| Formula | Symmetry | Functional | Hole effective mass [m_e] |
|---|---|---|---|
| CaAg₂Te₂ | No. 62 | ML-r2SCAN+rVV10 | 0.52 |
| ErCuW₂O₈ | No. 13 | ML-DFT-r2SCAN | 3.14 |